ML estimates for known or invented materials (not calculations).

ML-HSE06 + SOC run on In0.6875Al0.3125As0.375Sb0.625/In0.5625Al0.4375Sb on GaSb(110) (remark: this method failed a lab check) finished: band offset VBM(first layer) − VBM(second layer) = -0.2 eV
ML-r2SCAN+rVV10 run on I41/amd Mo2N(001) on Ima2 Ca2Al2O5(010) (remark: this method failed a lab check) finished: W_sep = 1.8 J/m2
ML-r2SCAN run on cubic YPd₃O₄ [Pm3̄n] finished: rigidity modulus = 43 GPa
ML-r2SCAN run on orthorhombic AuIn₅Li₆ [Cmmm] finished: K0 = 42 GPa